Learned estimates of DFT results (not calculations).

[ML-HSE06] Ti2TcO6 in P1: electronic part of the relative permittivity (εel) = 6.4